| Compound | Space group | Functional | Remark | Result |
|---|---|---|---|---|
| glassy SiAlTiOx (Si:Al:Ti = 76:20:4) | - | ML-hybrid DFT (HSE06) | a learned potential made the glass | estimated gap with tail states 4.94 eV |
| glassy Sb–Te–S (15 at.% Sb, 70 at.% Te and 15 at.% S) | - | ML-r2SCAN+rVV10 | a learned potential made the glass | modulus of elasticity in tension 19.7 GPa |
| monolayer WS2 on Ni(110) | - | ML-r2SCAN+rVV10 | - | unrelaxed W_sep 1.48 J/m2 |
| Hf5P2Se4 in bilayer form | - | ML-r2SCAN+rVV10 | this method failed a lab check | ideal work of separation 0.386 J/m2 |
| Ni8O7 | R-3m | ML-r2SCANh | - | clamped-ion dielectric permittivity ε(∞) 6.11 |
| PdCu2Y6 | I4/mmm | ML-DFT (r2SCAN) | - | ρ(300 K) 84 μΩ-cm |
| Ba3HfO5(100) slab | P4/nmm | ML-r2SCAN+U | - | IP 3.50 eV |
| film of Cu3Au(111) on Bi2O3(010) | - | ML-r2SCAN+rVV10 with HSE06 band edges | - | Schottky barrier to the conduction band 1.33 eV |